Estimates from a network trained on simulations

Within ML-RPBE, the (103) surface plane of Ru2AuB2 (I4/mmm) is found to have a RPBE-calculated hydrogen adsorption energy ΔE_H* of -0.34 eV.
Within ML-RPBE, the (111) surface plane of W3Ge (Pm-3n) is found to have a RPBE-calculated hydrogen adsorption energy ΔE_H* of -0.69 eV.